MgAlF5 in Immm, No. 71 by ML-hybrid DFT (HSE06) → optical polarizability 4.3 Å³ per formula unit